These calculated values have been blurred a little, so none is exact

monoclinic HfO2, nitrogen in place of one oxygen atom next to a Cu_i interstitial / approximate HSE06 (remark: N_O–Cu_i(+5) may not be converged) / transition level below conduction band (+5/+4) 4.77 eV